## Al2CoGa [#9]
ML-DFT (r2SCAN) results
predicted band gap: 0.00 eV